Neural-network predictions for materials that may not exist.

Within ML-r2SCAN meta-GGA, CuLa2Sn2 in P4/mbm is found to have an unscreened plasma frequency of 2.53 eV.